Y2AlGe3 (Pnma, orthorhombic), (001) slab by ML-DFT (r2SCAN) -> workfunction 4.07 eV
Tc in hcp Co at 600 K by ML-DFT (r2SCAN) -> Gibbs free energy of grain boundary segregation -0.22 eV
Rb2Mo3Se10 (C2/c, monoclinic) by ML-hybrid DFT (HSE06) -> estimated band gap E_g 1.68 eV
Si0.1875Ge0.75Sn0.0625/Si heterojunction (substrate: Si0.75Ge0.25(001)) by ML-HSE06 + SOC (remark: this method failed a lab check) -> valence band offset (Si0.1875Ge0.75Sn0.0625 relative to Si) 0.87 eV